Surrogate-model predictions

With ML-estimated HSE, we obtain for a nearest-neighbor Li$_{Ga}$–Y$_{Ga}$ pair in GaN (gallium(III) nitride) a binding energy (positive if they attract) (Li_Ga(-1) + Y_Ga(0) → Li_Ga–Y_Ga(-1)) of 0.24 eV.

With ML-estimated HSE, we obtain for a nearest-neighbor N$_{O}$–Cl$_{i}$ pair in bixbyite indium(III) oxide a binding energy (positive if they attract) (N_O(-1) + Cl_i(+1) → N_O–Cl_i(0)) of 0.95 eV.

With estimated HSE, we obtain for a nearest-neighbor As$_{N}$–Sn$_{Al}$ pair in AlN (aluminum nitride) a binding energy (positive if they attract) (As_N(+3) + Sn_Al(+1) → As_N–Sn_Al(+4)) of -1.23 eV.

Calculations on Mg diffusing interstitially in SiC (silicon carbide) (P6$_{3}$mc, hexagonal) (4H, q = +2) with surrogate r²SCAN yield a migration barrier of 2.43 eV.

With estimated r²SCAN, we obtain for Sb diffusing interstitially in Si (silicon) (q = 0) a migration barrier of 0.84 eV.

Calculations on v$_{Cd}$-mediated La$_{Cd}$ diffusion in CdTe (cadmium telluride) (q = -1) with estimated HSE yield a migration barrier of 1.48 eV.

With surrogate HSE, we obtain for a nearest-neighbor B$_{Ge}$–Sb$_{Ge}$ pair in rutile germania a binding energy (positive if they attract) (Fermi level at the conduction band's bottom) of 0.63 eV.

Calculations on a nearest-neighbor C$_{O}$–F$_{O}$ pair in hexagonal lanthana (P$\bar{3}$m1, trigonal) with ML-predicted HSE yield a binding energy (positive if they attract) (C_O(0) + F_O(+1) → C_O–F_O(+1)) of 0.1 eV.

With ML-estimated HSE, we obtain for a nearest-neighbor F$_{O}$–Mg$_{Cu}$ pair in Cu$_{2}$O (copper(I) oxide) (Pn$\bar{3}$m, cubic) a binding energy (positive if they attract) (F_O(-1) + Mg_Cu(+1) → F_O–Mg_Cu(0)) of 1.2 eV.

Calculations on a nearest-neighbor B$_{Ge}$–Mg$_{Si}$ pair in zinc-blende Si$_{0.5}$Ge$_{0.5}$ (alloy in an ordered configuration) with ML-HSE yield a binding energy (positive if they attract) (B_Ge(-1) + Mg_Si(-1) → B_Ge–Mg_Si(-2)) of -0.01 eV.

With ML-HSE, we obtain for a nearest-neighbor Y$_{Si}$–O$_{i}$ pair in α-quartz silicon dioxide (P3$_{2}$21, trigonal) (remark: shallow levels aren't counted) a transition level above valence band (+1/0) of 1.38 eV.

With surrogate r²SCAN, we obtain for v$_{P}$-mediated Si$_{P}$ diffusion in GaP (gallium(III) phosphide) (q = 0) a migration barrier of 2.71 eV.